{"formula": "Ca2MnTaO6", "sg": "P-1", "xc": "ML-r²SCAN+U", "largest spin moment within a sphere [μB]": 3.34}
{"formula": "ZrMo2Sn", "sg": "Cmcm", "xc": "ML-r²SCAN", "largest spin moment within a sphere [μB]": 0.39}
{"formula": "orthorhombic Sr2ZnCuO6", "sg": "Aea2, No. 41", "xc": "ML-r²SCAN", "largest spin moment within a sphere [μB]": 0.46}
{"formula": "monoclinic Se2CoZr2", "sg": "C2/m, No. 12", "xc": "ML-r²SCAN", "largest spin moment within a sphere [μB]": 1.06}
{"formula": "CuScHf3Ge4Se12", "sg": "P21", "xc": "ML-r²SCAN", "largest spin moment within a sphere [μB]": 0.44}
{"formula": "Ta2Co2Ca", "sg": "P4/mbm", "xc": "ML-r²SCAN", "largest spin moment within a sphere [μB]": 0.94}
{"formula": "CoBiF6", "sg": "P21/c", "xc": "ML-r²SCAN+U+rVV10", "largest spin moment within a sphere [μB]": 3.02}
{"formula": "CrMn5Ga2", "sg": "Pbam", "xc": "ML-r²SCAN", "largest spin moment within a sphere [μB]": 3.68}
{"formula": "monoclinic Sr3SnIrO6", "sg": "C2/c, No. 15", "xc": "ML-r²SCAN", "largest spin moment within a sphere [μB]": 0.43}
{"formula": "triclinic Sr10Al2V6ZnPb8", "sg": "P-1, No. 2", "xc": "ML-r²SCAN", "largest spin moment within a sphere [μB]": 2.02}
{"formula": "hexagonal CrMnSi4", "sg": "P6222, No. 180", "xc": "ML-r²SCAN", "largest spin moment within a sphere [μB]": 1.17}
{"formula": "monoclinic Ca2CrNO6", "sg": "P21/c, No. 14", "xc": "ML-r²SCAN+U", "largest spin moment within a sphere [μB]": 2.16}